According to ML-r2SCAN, PdRh<sub>4</sub>La<sub>2</sub>Ge<sub>3</sub> [#115] has a resistivity times mean free path along best axis of 17.6 ×10⁻¹⁶ Ω m².
According to ML-r2SCAN, Cr<sub>4</sub>PbSe<sub>5</sub> [#12] has a resistivity times mean free path along best axis of 36.2 ×10⁻¹⁶ Ω m².
At the ML-r2SCAN level, Ru<sub>4</sub>Co<sub>3</sub> [#166] shows a resistivity times mean free path along best axis of 5.76 ×10⁻¹⁶ Ω m².
At the ML-r2SCAN level, GaMoY<sub>2</sub> [#123] shows a resistivity times mean free path along best axis of 12.6 ×10⁻¹⁶ Ω m².